Surrogate-model predictions for known or invented materials.

When orthorhombic Sr2Ca3Zn5O10 (space group No. 71) is calculated with ML-DFT (r2SCAN), the isochoric specific heat at 298 K is 0.537 J/(g K).

When monoclinic ScAs3S6 (space group No. 12) is calculated with ML-r2SCAN+rVV10, the isochoric specific heat at 298 K is 0.489 J/(g K).

When Li2VO2N (space group Cmc21) is calculated with ML-DFT (r2SCAN), the isochoric specific heat at 298 K is 0.952 J/(g K).

When monoclinic Na12YMg8Cr3Te24 (space group No. 5) is calculated with ML-DFT (r2SCAN), the isochoric specific heat at 298 K is 0.303 J/(g K).

We ran ML-DFT (r2SCAN) on rhombohedral NaAuF6 (space group No. 148) and found that its isochoric specific heat at 298 K is 0.497 J/(g K).

When Th2SnS5 (space group Pbam) is calculated with ML-DFT (r2SCAN), the isochoric specific heat at 298 K is 0.254 J/(g K).

When Cs2(N3)I (space group P4/mbm) is calculated with ML-r2SCAN+rVV10, the isochoric specific heat at 298 K is 0.285 J/(g K).

When rhombohedral NaLaS2 (sodium lanthanum sulfide) (space group No. 166) is calculated with ML-DFT (r2SCAN), the isochoric specific heat at 298 K is 0.419 J/(g K).